Calculated results with some random noise added

| Compound | Space group | System | Method | Remark | Result |
|---|---|---|---|---|---|
| C-type Y2O3 | - | F–H defect pair (F_{O}–H_{i}) | approximate HSE06 hybrid DFT | - | (0/−) CTL above the VBM 4.59 eV |
| monoclinic Ga2O3 | - | Zr–vacancy defect pair (Zr_{Ga}–Vac_{Ga}) | approximate HSE06 hybrid DFT | Zr_Ga–v_Ga can rearrange into a lower defect | (0/2−) CTL above the VBM 1.8 eV |
| wurtzite AlN | P6_3mc | S–N defect pair (S_{N}–N_{i}) | approximate HSE06 hybrid DFT | - | (+/0) CTL above the VBM 1.17 eV |
| beta-Si3N4 | - | C–P defect pair (C_{N}–P_{Si}) | approximate HSE06 hybrid DFT | - | (+/0) CTL above the VBM 1.16 eV |